1L-SnO on a MoSi2(110) electrode; ML-r2SCAN+rVV10; unrelaxed work of separation: 1.30 J/m²
1L-PtSe2 on a Zr(0001) electrode; ML-r2SCAN+rVV10; unrelaxed work of separation: 3.23 J/m²
monolayer ZrS3 on Pd(111); ML-r2SCAN+rVV10; unrelaxed work of separation: 1.81 J/m²
1L-HfSe2 on an Ir(110) electrode; ML-r2SCAN+rVV10; unrelaxed work of separation: 1.63 J/m²
1L-HfS2 on an Os(10-10) electrode; ML-r2SCAN+rVV10; unrelaxed work of separation: 1.88 J/m²
1L-PbI2 on a Pd(111) electrode; ML-r2SCAN+rVV10; unrelaxed work of separation: 1.11 J/m²
1L-MoS2 on a Cu3Au(111) electrode; ML-r2SCAN+rVV10; unrelaxed work of separation: 0.84 J/m²
1L-PtSe2 on an As(01-12) electrode; ML-r2SCAN+rVV10; unrelaxed work of separation: 0.37 J/m²
monolayer SnS on AuIn2(111); ML-r2SCAN+rVV10; unrelaxed work of separation: 0.59 J/m²
1L-MoSi2N4 on a Ga(010) electrode; ML-r2SCAN+rVV10; unrelaxed work of separation: 0.25 J/m²
monolayer SnSe on RuO2(110); ML-r2SCAN+rVV10; unrelaxed work of separation: 1.81 J/m²
1L-MoSi2N4 on a NbC(100) electrode; ML-r2SCAN+rVV10; unrelaxed work of separation: 0.46 J/m²
1L-BiOCl on an Al(100) electrode; ML-r2SCAN+rVV10; unrelaxed work of separation: 0.23 J/m²
1L-SnS on a NbN(100) electrode; ML-r2SCAN+rVV10; unrelaxed work of separation: 1.60 J/m²
1L-SnS2 on a Rh(111) electrode; ML-r2SCAN+rVV10; unrelaxed work of separation: 3.16 J/m²
monolayer Bi2Se3 on Cu(110); ML-r2SCAN+rVV10; unrelaxed work of separation: 1.64 J/m²